All values below are estimates from a machine-learned model of what the named method would give, not calculations or measurements. Some random noise has been added.

In the surrogate HSE06 hybrid DFT description of a defect pair of calcium on the silicon site and a silicon vacancy in alpha-quartz silicon dioxide (P3221), the E_bind (positive means attraction) for neutral defects is 3.3 eV.
We consider the Hf–P complex (Hf(B)–P(B)) in cubic AsB (F-43m, #216), for which the surrogate HSE06 hybrid DFT binding energy (positive if they attract) (between neutral defects) is about 1.01 eV.
For a complex of a Zn-on-La substitution and a Ge-on-La substitution in hexagonal La2O3 (P-3m1, no. 164), we find the surrogate HSE06 hybrid DFT pair binding energy for neutral pair from neutral constituents (positive = bound) to be 3.2 eV.
Modelling interstitial Cr next to interstitial S in zinc-blende GaSb (F-43m) with surrogate HSE06 hybrid DFT, one finds that the E_bind (isolated defects minus complex) for neutral defects is 0.99 eV.
